Estimated by a model fitted to DFT

crystal	functional	remark	work of separation [J/m²]
P63/mmc Hf3Al3C5(0001) on Fm-3m LaH2(111)	ML-estimated r2SCAN+rVV10	-	1.9
TiIr3(110) [Pm-3m] deposited on LaMg(111) [Pm-3m]	ML-estimated r2SCAN+rVV10	-	4.1
BiTi8O7(010) [Cmmm] deposited on AgCu2PS4(010) [Pmn21]	ML-estimated r2SCAN+rVV10	this method failed a lab check: work of separation	1.1
Pm-3m SrTl(110) on P-3m1 Pr2O2Se(0001)	ML-estimated r2SCAN+rVV10	this method failed a lab check: work of separation	0.8
WC(11-20) [P-6m2] deposited on NbRu(111) [P4/mmm]	ML-estimated r2SCAN+rVV10	-	5
MgPd(100) [Pm-3m] deposited on TmTl(111) [Pm-3m]	ML-estimated r2SCAN+rVV10	-	2.7
SrPd2(110) [Fd-3m] deposited on Na2O(110) [Fm-3m]	ML-estimated r2SCAN+rVV10	this method failed a lab check: work of separation	1.5
Cmc21 Mg2PN3(100) on Cmcm MgTi2O5(001)	ML-estimated r2SCAN+rVV10	-	1.2